Values estimated by a neural network for materials that may not exist (not first-principles results)

compound & symmetry & system & theory & remark & result \\
\hline
Ni(111) on Sc-ended ScB2(0001) (aluminium diboride structure) & - & - & ML-r2SCAN+rVV10 & this method failed a lab check & work of separation W$_{sep}$ 4.42 J m⁻² \\
AuZn (110) (Pm-3m) deposited on TlBr (110) (Pm-3m) & - & - & ML-r2SCAN+rVV10 with HSE06 band edges & this method failed a lab check & n-type barrier height 0.28 eV \\
monoclinic La$_3$Au$_7$ & C2/m & (0 0 1)-oriented surface & an ML model of the study of adsorption in HSE06 (starting from r2SCAN's structures) & - & H adsorption energy (HSE06) -0.17 eV \\
amorphous Si72Zr28 oxide & - & - & ML-DFT-r2SCAN & a learned potential made the glass & static dielectric constant ε$_0$ 6.49 \\
KNbO$_3$/CaZr$_{0.75}$Sn$_{0.25}$O$_3$ interface grown on Ba$_{0.5}$Ca$_{0.5}$ZrO$_3$(001) & - & - & an ML model of a dielectric-dependent hybrid + SOC & this method failed a lab check & VBO (KNbO$_3$ relative to CaZr$_{0.75}$Sn$_{0.25}$O$_3$) 0.81 eV \\
amorphous Ge$_{0.28}$Te$_{0.16}$Se$_{0.56}$ & - & - & ML-r2SCAN+rVV10 & a learned potential made the glass & energy of formation -0.14 eV/atom \\
In$_{0.25}$Ga$_{0.75}$As$_{0.3125}$Sb$_{0.6875}$/Hg$_{0.4375}$Zn$_{0.5625}$S$_{0.4375}$Se$_{0.4375}$Te$_{0.125}$ interface grown on InP(001) & - & - & ML-HSE06 + SOC & this method failed a lab check & VBO (In$_{0.25}$Ga$_{0.75}$As$_{0.3125}$Sb$_{0.6875}$ relative to Hg$_{0.4375}$Zn$_{0.5625}$S$_{0.4375}$Se$_{0.4375}$Te$_{0.125}$) 1.13 eV \\
Co$_{0.7}$Zr$_{0.24}$Fe$_{0.06}$ glass & - & - & ML-DFT-r2SCAN & a learned potential made the glass; the modulus is about 15% above a fully relaxed glass's & E 129 GPa \\
amorphous La56Al33Sb11 oxide & - & - & ML-DFT-HSE06 & a learned potential made the glass & predicted E$_g$ including tail states 4.86 eV \\
Na4HgPt2S5 & P212121 & S vacancy & ML-DD-RSH-CAM & further charges may be stable & acceptor level (0/-) above E$_v$ 2.45 eV \\
triclinic C$_{18}$H$_{22}$NiO$_{14}$ & P-1 & - & ML-DFT-HSE06 & - & ion-clamped dielectric constant 2.79 \\
orthorhombic La$_2$In$_2$Ag$_2$Hg & Cmm2 & - & ML-DFT-r2SCAN & - & predicted band gap 0.00 eV \\